Machine-learning estimates, not calculations

film of TaRuSb (110) (F-43m) on CdS (110) (F-43m) | surrogate r²SCAN+rVV10 | work of separation per unit area: 1.89 J/m²
CoAl (110) on top of YF3 (001) | surrogate r²SCAN+rVV10 (remark: this method failed a lab check: a work of adhesion's change between two substrates) | interface separation energy: 0.67 J/m²
Al(001) on C-ended Ti3AlC(111) (antiperovskite structure) | surrogate r²SCAN+rVV10 (remark: this method has passed no lab check, and failed one on pairs that react) | interface separation energy: 3.31 J/m²
Pm-3m HoRh(110) on Pm-3m NiAl(111) | surrogate r²SCAN+rVV10 | work of separation per unit area: 3.31 J/m²